{"compound": "Ga2Cu3Ni16Se28", "space_group": "P4332", "method": "ML-r²SCAN+rVV10", "permittivity at 633 nm (ε1)": -0.5}
{"compound": "CsRb2PtO4", "space_group": "I-42m", "method": "ML-r²SCAN shifted to the HSE06 gap", "refractive index at 589 nm (along c)": 1.95}